# Output of a DFT surrogate for possibly hypothetical materials (not simulated directly)

| Crystal | Symmetry | Theory | Volume-normalised absorption cross-section of a small spherical particle in water over 700–1350 nm [μm²/μm³] |
|---|---|---|---|
| Lu-Co compound LuCo2 | Fd-3m | ML-r2SCAN | 3.89 |